Values estimated by a neural network for possibly hypothetical materials (not calculations):

[ML-r²SCAN] Zr3Ni on amorphous ZrO2 (remark: a learned potential made the glass; this method failed a lab check): EWF = 3.69 eV
[ML-PBEsol] PtAu₂Al₆ [P6/mmm], (202̄1) surface: vacuum work function = 4.43 eV
[ML-r2SCAN+rVV10] SnS₂ monolayer in contact with ZrSiSe: unrelaxed work of adhesion = 0.23 J m⁻²
[ML-r²SCAN] ErAu/ZnO(0001): interface energy E_int = -4.26 J m⁻²
[ML-r2SCAN+rVV10] NbAs3 [P-3m1]: shear modulus = 67 GPa
[ML-r²SCAN] W/H-terminated diamond(110): interface energy E_int = 2.69 J m⁻²
[ML-r2SCAN+D3] glassy Si₂₉As₇Te₁₀Se₅₄ (remark: a learned potential made the glass): energy of formation = -0.29 eV atom⁻¹
[ML-r²SCAN] CsScAu₂Sb₂ [P6₃/mmc]: plasma energy ħω_p = 1.83 eV